Surrogate-model predictions

Within surrogate HSE06, phosphorus replacing a silicon atom paired with a Li_i interstitial in Si-I is found to have a pair binding energy for a Fermi level at the valence band's top of -0.55 eV. Within ML-estimated HSE06, sodium on the silicon site beside substitutional nitrogen on the oxygen sublattice in α-quartz SiO2 is found to have a fixed-charge binding energy for N_O(0) + Na_Si(-2) → N_O–Na_Si(-2) of 1.56 eV. The Zr-on-Zn substitution adjacent to the Ga_Zn substitutional defect in zincite (ZnO) was studied in estimated HSE06, where its energy gain upon Ga_Zn(+1) + Zr_Zn(+2) → Ga_Zn–Zr_Zn(+3) equals -0.87 eV. An extra, interstitial H atom beside In substituting for Zr in monoclinic ZrO2 (P21/c) was studied in ML-predicted HSE06, where its binding energy (positive if they attract) (In_Zr(-1) + H_i(+1) → In_Zr–H_i(0)) equals 0.46 eV. Ga substituting for Al next to a Te atom occupying an O site in theta-Al2O3 (C2/m) was studied in ML-predicted HSE06, where its neutral binding energy equals 0.3 eV. Within ML-estimated HSE06, an extra Ga atom between lattice sites directly beside the Ga_i defect in wurtzite GaN is found to have a binding energy (positive if they attract) (Ga_i(+1) + Ga_i(+1) + 2 e⁻ → Ga_i–Ga_i(0)) of 1.37 eV. Within ML-HSE06, Si at an O site beside Mo at a La site in hexagonal La2O3 is found to have a stabilization energy of the pair in Mo_La(-2) + Si_O(-2) → Mo_La–Si_O(-4) of 1.22 eV. Within estimated HSE06, a nearest-neighbor pair of a copper atom at an interstitial site and silicon substituting for hafnium in o-HfO2 (Pca21) is found to have a fixed-charge binding energy for Si_Hf(0) + Cu_i(+1) → Si_Hf–Cu_i(+1) of 1.1 eV. Within estimated HSE06, magnesium replacing a zinc atom paired with a titanium atom occupying a gallium site in InGaZnO4 (P2/m) (an ordered alloy) is found to have an equilibrium binding energy at the conduction band's bottom of 0.05 eV. Aluminum at a hafnium site paired with tungsten substituting for hafnium in Hf0.5Zr0.5O2 in hafnia's polar orthorhombic form, with Hf and Zr in alternate (001) planes was studied in ML-estimated HSE06, where its binding energy for Al_Hf(0) + W_Hf(+2) → Al_Hf–W_Hf(+2) equals 0.36 eV. Within ML-predicted HSE06, one Hf atom in place of a host Ge atom in the first coordination shell of Mn at an interstitial site in diamond-cubic Ge is found to have a defect-pair binding energy for Hf_Ge(0) + Mn_i(0) → Hf_Ge–Mn_i(0) of 0.38 eV. Al on In's site next to Se on P's site in zinc-blende InP was studied in estimated HSE06, where its neutral complex dissociation energy equals -0.05 eV.